| compound | symmetry | case | functional | remark | (0/1+) CTL above the VBM [eV] |
|---|---|---|---|---|---|
| tetragonal ZnSiP2 | I-42d | P_Zn | ML-DFT-HSE06 | further charges may be stable | 1.38 |
| hexagonal ScAl4N5 | P63mc | v_N | ML-DFT-HSE06 | further charges may be stable | 3.65 |